These calculated values have been blurred a little, so none is exact.

With approximate HSE06, the (−/2−) double acceptor level below the conduction band for F on O's site next to Si on Y's site in cubic Y2O3 (Ia-3) is about 0.70 eV.
Modelling iron interstitial migration in rutile SnO2 (charge state +2, unpaired electrons: 4) (remark: In r2SCAN, at the highest saddle, a mostly filled level lies 0.29 eV above the host's conduction edge, so with that method's gap the defect may not hold this charge there) with approximate HSE06, one finds that the migration barrier along [0 0 1] is 0.01 eV.
Using approximate r2SCAN, we find that the migration energy barrier E_m parallel to the (0 0 1) plane for the lithium–vacancy pair moving on the beryllium sublattice in wurtzite BeO (charge state -3) (remark: The guest and the vacancy have formal charges of one sign, so they may repel, and be kept together only by the definition) is about 1.65 eV.
The approximate HSE06 data give the pairing energy for N_{O}[4+] + Si_{Y}[+] ⇌ (N_{O}–Si_{Y})[5+] (> 0 is attractive) for N on O's site next to Si on Y's site in cubic Y2O3 (Ia-3) (remark: N_O–Si_Y(+5) has rearranged away from the named sites; N_O–Si_Y(+5) may not be converged) as about 0.9 eV.
Approximate HSE06 puts the pairing energy for neutral pair from neutral constituents (> 0 is attractive) for the O_{N}–Ge_{Si} center in β-Si3N4 (remark: the host may rearrange around O_N(0)) at 1.23 eV.
The entry for F as an interstitial at the interface of GaAs on Ge(001) (1.55×10¹⁴ per cm²) records the approximate HSE06 segregation energy E_seg from the GaAs interior as about -0.31 eV.
With approximate HSE06, the (2−/4−) transition level above the valence band for the O_{i}–O_{i} center in β-Ga2O3 (C2/m) (remark: O_i–O_i(-4) may not be converged) is about 4.25 eV.
